ML-r²SCAN shifted to the HSE06 gap gives BaBiClF8 (C2/m) an α_direct at λ = 589 nm of 0.0 per μm.
ML-r2SCAN meta-GGA gives Fe3CoPt2 (P4/mmm) a −Re(ε)/Im(ε) at a wavelength of 633 nm of 0.09.